Estimates, from a fitted model

For each compound: ML-estimated lattice thermal conductivity [W/(m K)]; ML-estimated highest Raman-active frequency [cm^-1]; ML-estimated compression modulus [GPa]; ML-estimated average volume per atom [Å³]
K3InAs2 (P21/c), 0.74 217 20 33.2
MnNi1.575Na0.175Sb (Fm-3m, #225), 3.00 262 110 15.33
GeS2SeSr, 1.33 420 37 25.7
HoRu4Sb12, 1.62 240 100 23.2
AgAlLa2Se5, 0.90 336 59 24.8
Hf0.0086Nb0.8514CoSb (F-43m, #216), 4.24 274 150 17.69
La3Pt4Au4 (Immm), 1.97 169 120 20.7
Ba5In2Sb6, 0.72 164 33 36.9